Estimated by a model fitted to DFT

Cr(110) on MoB(110) (α-MoB structure); surrogate r2SCAN+rVV10 (remark: this method has passed no lab check, and failed one on pairs that react); work of separation W_sep: 3.89 J/m2